{"formula": "Ag3 Au12 Zn7", "sg": "#11", "xc": "ML-r2SCAN", "formation enthalpy [eV/atom]": -0.2}
{"formula": "Cr1 Ga1 Rh1 Sc1", "sg": "#47", "xc": "ML-r2SCAN", "formation enthalpy [eV/atom]": -0.6}
{"formula": "H1 O1 V3", "sg": "#148", "xc": "ML-r2SCAN", "formation enthalpy [eV/atom]": -0.9}
{"formula": "Au3 Ba1 Ga1 Se4", "sg": "#20", "xc": "ML-r2SCAN", "formation enthalpy [eV/atom]": -0.8}
{"formula": "In1 Nb3 O9", "sg": "#15", "xc": "ML-r2SCAN", "formation enthalpy [eV/atom]": -2.6}
{"formula": "Cs3 Se8 Tl3 V2", "sg": "#217", "xc": "ML-r2SCAN", "formation enthalpy [eV/atom]": -1.0}
{"formula": "C₁₄H₁₃AgN₂O₁₀", "sg": "#2", "xc": "ML-HSE06+D3", "formation enthalpy [eV/atom]": -0.4}
{"formula": "La1 Mo2 O6", "sg": "#7", "xc": "ML-r2SCAN", "formation enthalpy [eV/atom]": -2.6}
{"formula": "Ba1 K2 N4 O8", "sg": "#12", "xc": "ML-r2SCAN", "formation enthalpy [eV/atom]": -1.1}
{"formula": "Ga1 Hf1 K2 Nb2 Se8", "sg": "#5", "xc": "ML-r2SCAN", "formation enthalpy [eV/atom]": -1.2}
{"formula": "Ba3 Cd2 Sn3", "sg": "#47", "xc": "ML-r2SCAN", "formation enthalpy [eV/atom]": -0.6}
{"formula": "Ga1 In3 K4 P4", "sg": "#6", "xc": "ML-r2SCANh", "formation enthalpy [eV/atom]": -0.5}
{"formula": "AsSnTe", "sg": "Imm2", "xc": "ML-r2SCAN", "formation enthalpy [eV/atom]": -0.1}
{"formula": "Ca2 Ga7 Ni1", "sg": "#20", "xc": "ML-r2SCAN", "formation enthalpy [eV/atom]": -0.4}
{"formula": "Ag2 Mg2 Se5 Sn1", "sg": "#2", "xc": "ML-r2SCAN+rVV10", "formation enthalpy [eV/atom]": -0.7}
{"formula": "B1 Fe7 O32 P8", "sg": "#1", "xc": "ML-r2SCAN+U", "formation enthalpy [eV/atom]": -2.2}
{"formula": "Co2 K1 O5 Y1", "sg": "#1", "xc": "ML-r2SCAN+U", "formation enthalpy [eV/atom]": -2.0}
{"formula": "Cs2MoO2F4·H2O", "sg": "P212121", "xc": "ML-r2SCAN+rVV10", "formation enthalpy [eV/atom]": -2.4}
{"formula": "Cr8 Ga4 Mo3 Ti1", "sg": "#40", "xc": "ML-r2SCAN", "formation enthalpy [eV/atom]": 0.0}
{"formula": "Gd3 In1 S2", "sg": "#164", "xc": "ML-r2SCAN", "formation enthalpy [eV/atom]": -1.6}
{"formula": "Ba4 Cu5 Pd1 Se14 Y2", "sg": "#99", "xc": "ML-r2SCAN", "formation enthalpy [eV/atom]": -1.3}
{"formula": "Ba3 Ca2 Ge2 N6", "sg": "#105", "xc": "ML-r2SCAN", "formation enthalpy [eV/atom]": -0.8}
{"formula": "As2 Be1", "sg": "#96", "xc": "ML-r2SCAN", "formation enthalpy [eV/atom]": -0.2}
{"formula": "O2 Se1 Te4 Ti3 Zn2", "sg": "#81", "xc": "ML-r2SCAN+rVV10", "formation enthalpy [eV/atom]": -1.3}
{"formula": "Be1 Co1 Ni1 Si1", "sg": "#129", "xc": "ML-r2SCAN", "formation enthalpy [eV/atom]": -0.5}
{"formula": "Bi3 Hg1 Li1 O12 Si3", "sg": "#2", "xc": "ML-r2SCAN", "formation enthalpy [eV/atom]": -2.1}
{"formula": "Ga3 Mg1 Zn3", "sg": "#176", "xc": "ML-r2SCAN", "formation enthalpy [eV/atom]": 0.1}
{"formula": "Ba5Pt2Cu", "sg": "Cmcm", "xc": "ML-r2SCAN", "formation enthalpy [eV/atom]": -0.5}
{"formula": "Ca1 Ir2 Rh2", "sg": "#70", "xc": "ML-r2SCAN", "formation enthalpy [eV/atom]": -0.3}
{"formula": "Ga2 Ge2 Sr1 Zn1", "sg": "#119", "xc": "ML-r2SCAN", "formation enthalpy [eV/atom]": -0.3}
{"formula": "Na1 Rb2 S4 U1", "sg": "#10", "xc": "ML-r2SCAN+rVV10", "formation enthalpy [eV/atom]": -1.6}
{"formula": "Ag2 C3 Ge10 Ti6 Y9", "sg": "#139", "xc": "ML-r2SCAN", "formation enthalpy [eV/atom]": -0.8}